Q: What does ML-r²SCAN give for the crystalline Zr$_3$WN$_4$–amorphous ZrO$_2$ interface, with 2 interfacial O atoms per nm² (remark: a learned potential made the glass; this method failed a lab check)?
A: The effective workfunction Φ$_{eff}$ is 3.63 eV.